Crystal  Space group  Functional  ΔE_H (RPBE) [eV]
CuZn2GaBa4(211)  #82  ML-RPBE  -0.39